crystal, space group, method, Im ε_inter at ħω = 5 eV
BaCaPd8Ge2, P6/mmm, ML-r2SCAN meta-GGA, 4.9
Mg4PbGa, F-43m, ML-r2SCAN meta-GGA, 2.3
In3Sc4Pd4, Immm, ML-r2SCAN meta-GGA, 9
Cs2RbAl3Si3, P3m1, ML-r2SCAN meta-GGA, 6.0
Ho2CuSi2, Fm-3m, ML-r2SCAN meta-GGA, 9
CoMgPtAl, F-43m, ML-r2SCAN meta-GGA, 6.4
Sc4CuZnP2, R-3m, ML-r2SCAN meta-GGA, 8.1
AlHf5S8, C2/m, ML-r2SCAN meta-GGA, 6.7
Mg3MoPd12, P4/mmm, ML-r2SCAN meta-GGA, 5.4
NdTa3As2PdW13, P3m1, ML-r2SCAN meta-GGA, 16
WNiIr, Imm2, ML-r2SCAN meta-GGA, 12
Nb2InAl, P4/mmm, ML-r2SCAN meta-GGA, 10
ZrCr2Pd9, P4/mmm, ML-r2SCAN meta-GGA, 7.2
Sc11Sb4Te4As2S2, Cmm2, ML-r2SCAN+rVV10, 8.3
GdRuGe, P4/nmm, ML-r2SCAN meta-GGA, 9
YRh15Sb4, P4/mmm, ML-r2SCAN meta-GGA, 8.1
Ho6ScFe2B18Rh2, Immm, ML-r2SCAN meta-GGA, 8.5
CaPtCuGe2, P4/nmm, ML-r2SCAN meta-GGA, 7.2
Ta8As, P4_2/mnm, ML-r2SCAN meta-GGA, 15
ZrNiIrIn, F-43m, ML-r2SCAN meta-GGA, 12
LaNi2Ge2, I4/mmm, ML-r2SCAN meta-GGA, 10
BaIr4Zn6, I-42m, ML-r2SCAN meta-GGA, 6.2
NaLiHoAg3Rh3Se4, Pmmn, ML-r2SCAN meta-GGA, 6.4
Ta5Nb2V6Rh8, Cm, ML-r2SCAN meta-GGA, 13